| Compound | Space group | Case | Theory | Remark | Result |
|---|---|---|---|---|---|
| barium metatantalate (BaTa2O6) | P31m | temperature: 300 | ML-DFT (r2SCAN) | - | Tr(κL)/3 of the isotopically pure material at room temperature (BTE, r2SCAN functional) 2.58 W/m·K |
| NaCl (110) on top of LaFeO3 (100) | - | - | ML-r²SCAN+rVV10 | this method failed a lab check | work of interfacial separation 0.91 J/m2 |